Estimated by a model fitted to DFT

Q: What does ML-r2SCAN give for Ge_int carrying total charge +4 in rutile SnO2?
A: The activation energy for migration is 0.52 eV.

Q: What does surrogate HSE06 give for one Fe atom in place of a host In atom directly beside the C-on-As substitution in CuAu-type InGaAs2 (an ordered alloy) (remark: shallow levels aren't counted)?
A: The E(0/-1) − E_VBM is 0.03 eV.

Task: estimate the ML-predicted HSE06 result for Pd on Si's site next to Zn on Si's site in diamond cubic Si.
Answer: binding energy of the pair in charge state -1 1.36 eV

Q: What does surrogate r2SCAN give for Fe(i)(+1) in WSe2 (bulk 2H)?
A: The diffusion barrier is 0.88 eV.